{"compound": "monolayer WSi2N4 on ZrSiSe", "method": "ML-r2SCAN+rVV10 with HSE06 band edges", "remark": "this method failed a lab check", "Schottky barrier Φn [eV]": 2.0}